Surrogate-model predictions

[ML-estimated HSE06] rutile GeO2, Ag-Cr pair (Ag_Ge–Cr_i) (remark: shallow levels aren't counted): transition level above valence band (0/-1) = 2.03 eV
[estimated HSE06] monoclinic HfO2, Nb-C pair (Nb_Hf–C_i) (remark: shallow levels aren't counted): transition level above valence band (-1/-2) = 4.49 eV